Estimated by a model fitted to DFT

At the ML-r2SCAN+rVV10 level, P63/mmc PtSn(10-10) on I4/mmm Sr2TiO4(001) (remark: this method failed a lab check: work of separation) shows a W<sub>sep</sub> of 0.81 J m-2.

At the ML-r2SCAN+rVV10 level, orthorhombic copper monotelluride (001) grown on hexagonal SrAgP(0001) (remark: this method failed a lab check: work of separation) shows a W<sub>sep</sub> of 0.85 J m-2.

At the ML-r2SCAN+rVV10 level, hexagonal zirconium(10-10) grown on trigonal SrMg<sub>2</sub>Bi<sub>2</sub>(0001) (remark: this method failed a lab check: work of separation) shows a W<sub>sep</sub> of 1.84 J m-2.

According to ML-r2SCAN+rVV10, hexagonal LiPd(10-10) grown on orthorhombic Ba<sub>2</sub>ZnAs<sub>2</sub>(010) (remark: this method failed a lab check: work of separation) has a W<sub>sep</sub> of 1.46 J m-2.

At the ML-r2SCAN+rVV10 level, ferroelectric orthorhombic hafnium oxide (100) grown on orthorhombic Ba<sub>2</sub>ZnSb<sub>2</sub>(010) shows a W<sub>sep</sub> of 0.9 J m-2.

At the ML-r2SCAN+rVV10 level, inverse perovskite Ti<sub>3</sub>AlN(110) grown on B2 SmRh(100) shows a W<sub>sep</sub> of 4.68 J m-2.

According to ML-r2SCAN+rVV10, tetragonal Pd<sub>4</sub>Se(100) grown on cubic LaPt<sub>2</sub>(110) has a W<sub>sep</sub> of 3.25 J m-2.

At the ML-r2SCAN+rVV10 level, P-6m2 WC(10-10) on F-43m CdSe(100) (remark: this method failed a lab check: work of separation) shows a W<sub>sep</sub> of 1.2 J m-2.

At the ML-r2SCAN+rVV10 level, cubic MgAu(110) grown on tetragonal titanium aluminide (001) shows a W<sub>sep</sub> of 3.02 J m-2.

At the ML-r2SCAN+rVV10 level, P-6m2 LiPd(10-10) on Fm-3m SrS(100) (remark: this method failed a lab check: work of separation) shows a W<sub>sep</sub> of 1.23 J m-2.

According to ML-r2SCAN+rVV10, orthorhombic Pd<sub>3</sub>S(001) grown on tetragonal tungsten disilicide (101) has a W<sub>sep</sub> of 3.15 J m-2.

At the ML-r2SCAN+rVV10 level, rhombohedral bismuth(0001) grown on orthorhombic platinum digermanide (010) shows a W<sub>sep</sub> of 0.73 J m-2.

At the ML-r2SCAN+rVV10 level, B1 erbium arsenide (100) grown on orthorhombic germanium selenide (001) (remark: this method failed a lab check: work of separation) shows a W<sub>sep</sub> of 0.49 J m-2.

According to ML-r2SCAN+rVV10, I4/mcm Mo2B(211) on R32 Ni3Se2(10-11) has a W<sub>sep</sub> of 2.96 J m-2.

According to ML-r2SCAN+rVV10, hexagonal praseodymium(0001) grown on trigonal titanium diselenide (0001) has a W<sub>sep</sub> of 2.51 J m-2.

At the ML-r2SCAN+rVV10 level, Pm-3m TiIr3(100) on Pbcn FeAl3Si2(001) shows a W<sub>sep</sub> of 5.55 J m-2.

At the ML-r2SCAN+rVV10 level, rhombohedral Bi<sub>3</sub>Se<sub>4</sub>(0001) grown on orthorhombic zirconium digermanide (010) shows a W<sub>sep</sub> of 1.5 J m-2.

According to ML-r2SCAN+rVV10, orthorhombic Zr<sub>3</sub>AlN(021) grown on hexagonal holmium(10-10) has a W<sub>sep</sub> of 3.14 J m-2.

At the ML-r2SCAN+rVV10 level, osmium(0001) on a Ti-terminated 312 MAX-structured titanium silicon carbide (0001) substrate (remark: this method has passed no lab check, and failed one on pairs that react) shows a W<sub>sep</sub> of 5.7 J m-2.

At the ML-r2SCAN+rVV10 level, tetragonal dimolybdenum nitride (001) grown on orthorhombic nickel germanide (011) shows a W<sub>sep</sub> of 2.47 J m-2.

According to ML-r2SCAN+rVV10, H-phase Ti<sub>2</sub>AlN(0001) grown on orthorhombic IrGe(011) has a W<sub>sep</sub> of 4.37 J m-2.

At the ML-r2SCAN+rVV10 level, Pu2C3-type yttrium sesquicarbide (110) grown on tetragonal TaMoN(001) shows a W<sub>sep</sub> of 1.78 J m-2.

According to ML-r2SCAN+rVV10, TiAl3-type NbGa<sub>3</sub>(001) grown on monoclinic titanium monoxide (201) has a W<sub>sep</sub> of 2.27 J m-2.

According to ML-r2SCAN+rVV10, Ibam V6Si5(010) on P63/mmc LiNbO2(0001) (remark: this method failed a lab check: work of separation) has a W<sub>sep</sub> of 0.86 J m-2.

At the ML-r2SCAN+rVV10 level, cubic LaRu<sub>2</sub>(110) grown on orthorhombic YGe<sub>3</sub>(010) shows a W<sub>sep</sub> of 3.56 J m-2.

According to ML-r2SCAN+rVV10, rhombohedral Ti<sub>8</sub>C<sub>5</sub>(01-12) grown on rutile-type ruthenium dioxide (101) has a W<sub>sep</sub> of 4.35 J m-2.

According to ML-r2SCAN+rVV10, fcc copper(110) grown on hexagonal molybdenum ditelluride (0001) (remark: this method failed a lab check: work of separation) has a W<sub>sep</sub> of 1.09 J m-2.

At the ML-r2SCAN+rVV10 level, ζ-Fe2N-type ditungsten carbide (101) grown on rhombohedral RbErO<sub>2</sub>(0001) (remark: this method failed a lab check: work of separation) shows a W<sub>sep</sub> of 0.56 J m-2.

According to ML-r2SCAN+rVV10, CdI2-type palladium ditelluride (0001) grown on cubic aluminum arsenide (111)A (remark: this method failed a lab check: work of separation) has a W<sub>sep</sub> of 0.72 J m-2.

According to ML-r2SCAN+rVV10, orthorhombic Pd<sub>2</sub>B(101) grown on fcc copper(110) has a W<sub>sep</sub> of 3.1 J m-2.

At the ML-r2SCAN+rVV10 level, tetragonal Nb<sub>4</sub>O<sub>5</sub>(100) grown on cubic Ca<sub>3</sub>SnO(100) (remark: this method failed a lab check: work of separation) shows a W<sub>sep</sub> of 1.46 J m-2.

According to ML-r2SCAN+rVV10, orthorhombic BaPd(111) grown on cubic silicon(100) (remark: this method failed a lab check: work of separation) has a W<sub>sep</sub> of 2.05 J m-2.